Machine-learning estimates, not calculations

According to estimated HSE06, La on Hf's site next to interstitial Ni in polar orthorhombic HfO2 has a charge-conserving binding energy for La_Hf(-1) + Ni_i(+4) → La_Hf–Ni_i(+3) of 1.11 eV.